1. monoclinic Ag₂AlAuBe₂O₆ in P2₁, #4, carriers: holes: ML-HSE06 with spin-orbit coupling where it matters, averaged at 300 K, over all directions direction-averaged hole mass from HSE06 1.8 m_0
2. triclinic Cd₁₁O₂₆V₆ in P1̄, #2: ML-DFT-r2SCAN effective mass (holes) 7 m_0
3. monoclinic Au₃Bi₃Ca₄Sr₂ in C2, #5: ML-DFT-r2SCAN effective mass (holes) 0.4 m_0
4. C10H7ClO in Pna21: ML-r2SCAN+rVV10 effective mass (holes) 7 m_0
5. rhombohedral BaN₂Ti in R3̄m, #166: ML-DFT-r2SCAN effective mass (holes) 0.5 m_0
6. orthorhombic Br₂F₂Tc in Immm, #71: ML-r2SCAN+rVV10 effective mass (holes) 1.9 m_0
7. orthorhombic CsH₄Tl₃ in Cmmm, #65: ML-r2SCAN+rVV10 effective mass (holes) 0.3 m_0
8. triclinic I₆LiMg₂ in P1̄, #2: ML-r2SCAN+U+rVV10 effective mass (holes) 2.1 m_0
9. orthorhombic Hg₂NiO₈V₂ in Cmcm, #63: ML-DFT-r2SCAN effective mass (holes) 2.4 m_0
10. SrZn4S5 in P213: ML-r2SCAN+rVV10 effective mass (holes) 1.6 m_0
11. monoclinic Ca₃Ge₂N₆Sr₂ in C2/c, #15: ML-DFT-r2SCAN effective mass (holes) 1.6 m_0
12. TaFeRuGa in R3c: ML-DFT-r2SCAN effective mass (holes) 0.4 m_0
13. orthorhombic CsLaO₃Rb₂ in Pmmn, #59: ML-DFT-r2SCAN effective mass (holes) 2.7 m_0
14. rhombohedral Br₈Na₆Sn in R3̄, #148: ML-r2SCAN+rVV10 effective mass (holes) 5 m_0
15. tetragonal AgLi₂RbSe₂ in I4/mmm, #139: ML-r2SCAN+rVV10 effective mass (holes) 0.9 m_0
16. tetragonal As₂Cu₄S₈SrZn in P4̄2m, #111: ML-r2SCAN, without spin-orbit coupling, averaged at 300 K, over all directions average hole effective mass 1.0 m_0
17. monoclinic AsCs₇Te₂ in Cm, #8: ML-r2SCAN+rVV10 effective mass (holes) 4 m_0
18. tetragonal F₉K₃MnZn₂ in P4/mmm, #123: ML-r2SCAN+U effective mass (holes) 2.9 m_0
19. monoclinic C₄H₈I₂O₂Sn in P2₁/c, #14: ML-r2SCAN+rVV10 effective mass (holes) 1.7 m_0
20. monoclinic Cl₆GdRb in C2/m, #12: ML-r2SCAN+rVV10 effective mass (holes) 2.6 m_0
21. cubic Br₆Cs₂MoNa in Fm3̄m, #225: ML-r2SCAN+U+rVV10 effective mass (holes) 2.2 m_0
22. tetragonal BC₆NSi₈ in P4̄2m, #111: ML-DFT-r2SCAN effective mass (holes) 0.6 m_0
23. Mn(NH3)2Br2 in C2/m: ML-r2SCAN+U+rVV10 effective mass (holes) 3 m_0
24. hexagonal Al₂Cu₄HfO₁₆V₃ in P6̄, #174: ML-DFT-r2SCAN effective mass (holes) 14 m_0